Rough figures, taken from calculations and perturbed at random

GaN, Mn$_{Ga}$-V$_{Ga}$ pair by approximate HSE06 => binding energy (positive if they attract) (Mn_Ga(-1) + v_Ga(-2) → Mn_Ga–v_Ga(-3)) -0.02 eV